Crystal	Theory	Remark	Schottky barrier to the conduction band [eV]
P63/mmc Ti3Al(10-10) on P4/nmm CaHI(001)	ML-r²SCAN+rVV10 with HSE06 band edges	this method failed a lab check	0.6